Estimated by a model fitted to DFT

We ran surrogate HSE06 on Zn occupying one Al site in the first coordination shell of Ta occupying one Al site in α-Al2O3 and found that its stabilization energy of the pair in Ta_Al(-2) + Zn_Al(-1) → Ta_Al–Zn_Al(-3) is -0.48 eV.
We ran estimated HSE06 on the S_O-Y_Si pair in α-quartz SiO2 (remark: shallow levels aren't counted) and found that its 0/-1 ionization level above the VBM is 3.48 eV.